Approximate values from a learned model for real and hypothetical materials (not simulated directly)

SrPa2O6 (P-3m1); ML-r2SCAN; hole effective mass: 1.8 m_0
VP4O12 (C2/c, #15); ML-HSE06; estimated bandgap energy: 3.0 eV
Fe3PtSi (R3m); ML-r2SCAN; shear modulus μ: 63 GPa
Zr3Se3N2 (Cmcm, #63), neutral vacancy on the Se sublattice (VSe), Se-rich conditions; ML-r2SCAN; energy of formation: 3.4 eV